{"formula": "Ba5Nb4O15(0001) (P-3m1)/AgAlTe2(101) (I-42d) heterostructure", "xc": "ML-r²SCAN+rVV10 with HSE06 band edges", "valence offset (film less substrate) [eV]": -1.31}
{"formula": "sodium orthotantalate", "sg": "P2/c", "case": "300 K", "xc": "ML-r2SCAN meta-GGA", "isotopically pure lattice thermal conductivity [W/(m K)]": 2.99}
{"formula": "SrRb", "sg": "Fm-3m", "xc": "ML-HSE06 hybrid DFT", "predicted band gap [eV]": 0.00}
{"formula": "CaZn3", "sg": "Pm-3m", "case": "neutral Zn vacancy, Zn-rich", "xc": "ML-DFT (PBEsol)", "formation energy [eV]": 0.41}
{"formula": "Rh4YSc5", "sg": "P4/mmm", "xc": "ML-r2SCAN meta-GGA", "shear modulus [GPa]": 45.8}
{"formula": "VMnNiS4", "sg": "Imma", "xc": "ML-r²SCAN+rVV10", "bulk modulus [GPa]": 90}
{"formula": "HgRh4Sc3", "sg": "R-3m", "case": "(01-15) surface plane", "xc": "ML-DFT (PBEsol)", "work function [eV]": 3.83}
{"formula": "Au4Ga2Al3Zr2Ca", "sg": "R-3m", "xc": "ML-r2SCAN meta-GGA", "plasma frequency [eV]": 3.45}
{"formula": "amorphous SiO2–HfO2 dielectric stack incorporating a layer of V–B–O with cation fractions of 75% V and 25% B", "xc": "ML-r2SCAN meta-GGA", "remark": "a learned potential made the glass; this method failed a lab check; the HfO2 is largely crystalline", "threshold shift [V]": -0.206}
{"formula": "Pt2Ga3 on BeTe(110)", "xc": "ML-r²SCAN with HSE06 band edges", "remark": "this method failed a lab check", "electron barrier [eV]": 1.78}
{"formula": "Sn2CaSrTe2O12", "sg": "P21", "xc": "ML-r2SCAN meta-GGA", "mean lattice thermal conductivity with one isotope of each element at 300 K by the Boltzmann equation in r2SCAN [W/(m K)]": 4.7}
{"formula": "zirconium silicon scandium oxynitride glass (Zr0.62Si0.32Sc0.06O1.09N0.587)", "xc": "ML-r²SCAN+rVV10", "remark": "a learned potential made the glass", "Young's modulus [GPa]": 137}